Machine-learning estimates, not calculations

ferroelectric orthorhombic hafnium oxide, pair made of Sc at the Hf position and a N interstitial by ML-predicted HSE06 (remark: shallow levels aren't counted) => (0/-) defect level above the top of the valence band 2.83 eV
wurtzite gallium nitride, pair made of Hf at the Ga position and a N self-interstitial by estimated HSE06 (remark: shallow levels aren't counted) => (+/0) defect level above the top of the valence band 1.7 eV
quartz-type germanium dioxide, pair made of Mg at the Ge position and a N interstitial by estimated HSE06 (remark: shallow levels aren't counted) => (-/2-) defect level above the top of the valence band 4.86 eV
zircon-type ZrSiO4 (space group No. 141), N_i migration, 1+ charge state by ML-estimated r2SCAN => migration barrier 1.85 eV
cubic diamond (carbon), pair made of As on a lattice site and Cl on a lattice site by surrogate HSE06 => Eb (> 0 is attractive) for As_C• + Cl_C′ ⇌ (As_C-Cl_C)× 3.05 eV
c-boron arsenide, pair made of Ge at the B position and a Na interstitial by ML-estimated HSE06 => Eb (> 0 is attractive) for Fermi level at the conduction band minimum 0.05 eV
2H-molybdenum disulfide, pair made of Ni at the Mo position and a Na interstitial by ML-predicted HSE06 (remark: shallow levels aren't counted) => (-/2-) defect level above the top of the valence band 1.05 eV
θ-alumina (space group No. 12), pair made of Zr at the Al position and a F interstitial by ML-estimated HSE06 => Eb (> 0 is attractive) for neutral defects 5.15 eV
diamond-cubic germanium (space group No. 227), pair made of Pd on a lattice site and a F interstitial by ML-estimated HSE06 => Eb (> 0 is attractive) for Fermi level at the conduction band minimum 0.07 eV
cubic indium oxide, pair made of Sc at the In position and an O self-interstitial by ML-predicted HSE06 (remark: shallow levels aren't counted) => (+/0) defect level above the top of the valence band 1.01 eV
monoclinic HZO (space group No. 7), pair made of Ca at the Hf position and Y at the Zr position, long-range-ordered alloy by surrogate HSE06 (remark: shallow levels aren't counted) => (0/-) defect level above the top of the valence band 0.9 eV
2H-aluminum nitride, pair made of an Al antisite on the N site and Hf at the Al position by ML-HSE06 => Eb (> 0 is attractive) for neutral defects 2.37 eV
diamond-cubic silicon (space group No. 227), Sr–vacancy pair moving on the Si sublattice, 2- charge state by ML-r2SCAN => migration barrier 2.35 eV
zinc-blende gallium antimonide (space group No. 216), Sn_i migration, 2+ charge state by ML-HSE06 => migration barrier 1.19 eV
β-gallium oxide, pair made of Mo at the Ga position and a Ni interstitial by ML-estimated HSE06 => Eb (> 0 is attractive) for Fermi level in the middle of the gap -0.65 eV
cubic zinc telluride (space group No. 216), pair made of F at the Te position and Re at the Zn position by ML-estimated HSE06 (remark: shallow levels aren't counted) => (+/0) defect level above the top of the valence band 1.2 eV
A-type lanthanum oxide, pair made of Cl at the O position and a Li interstitial by ML-HSE06 => Eb (> 0 is attractive) for Cl_O• + Li_i• ⇌ (Cl_O-Li_i)•• 0.03 eV
garnet YAG (space group No. 230), Hf_i migration, 2+ charge state by surrogate HSE06 => migration barrier 1.48 eV
tetragonal rutile tin dioxide, pair made of Hf at the Sn position and Mg at the Sn position by ML-predicted HSE06 => Eb (> 0 is attractive) for neutral defects 0.53 eV
beta-silicon nitride, pair made of Mg at the Si position and a Mn interstitial by ML-HSE06 => Eb (> 0 is attractive) for Mg_Si′′ + Mn_i• ⇌ (Mg_Si-Mn_i)′ 1.91 eV
wurtzite ZnO (space group P63mc), Na on Zn's site next to Nb on Zn's site by ML-predicted HSE06 => Eb (> 0 is attractive) for Na_Zn′ + Nb_Zn••• ⇌ (Na_Zn-Nb_Zn)•• 1.47 eV
wurtzite beryllium oxide (space group No. 186), Nb_i migration, 3+ charge state by ML-predicted r2SCAN => migration barrier 2.2 eV
2H-WS2 (space group P63/mmc), Nb on W's site next to Te on S's site by surrogate HSE06 => Eb (> 0 is attractive) for Fermi level at the valence band maximum -0.03 eV
zircon-type hafnium silicate, pair made of C at the Si position and S at the O position by ML-estimated HSE06 => Eb (> 0 is attractive) for C_Si× + S_O× ⇌ (C_Si-S_O)× 1.64 eV
monoclinic zirconia (space group No. 14), pair made of Ga at the Zr position and a C interstitial by estimated HSE06 (remark: shallow levels aren't counted) => (3+/+) defect level above the top of the valence band 3 eV
ZB indium phosphide, pair made of a P antisite on the In site and a F interstitial by ML-HSE06 => Eb (> 0 is attractive) for P_In•• + F_i′ ⇌ (P_In-F_i)• 0.91 eV
2H-tungsten diselenide, pair made of Ti at the W position and a Mn interstitial by ML-estimated HSE06 => Eb (> 0 is attractive) for Ti_W′′ + Mn_i•• ⇌ (Ti_W-Mn_i)× 1.92 eV
α-quartz SiO2 (space group P3221), Hf on Si's site next to S on O's site by ML-HSE06 (remark: shallow levels aren't counted) => (2+/+) defect level above the top of the valence band 1.23 eV
4H-SiC (space group P63mc), In on C's site next to interstitial F by ML-predicted HSE06 => Eb (> 0 is attractive) for In_C• + F_i′ ⇌ (In_C-F_i)× 1.58 eV
zinc-blende aluminum arsenide (space group No. 216), pair made of F at the As position and an Al vacancy by ML-predicted HSE06 (remark: shallow levels aren't counted) => (+/0) defect level above the top of the valence band 0.57 eV
C-type scandium oxide, pair made of C at the Sc position and a Co interstitial by ML-predicted HSE06 (remark: shallow levels aren't counted) => (3-/4-) defect level above the top of the valence band 5.1 eV
zinc-blende cadmium telluride, pair made of Be at the Cd position and Cl at the Te position by ML-estimated HSE06 => Eb (> 0 is attractive) for Fermi level in the middle of the gap -0.03 eV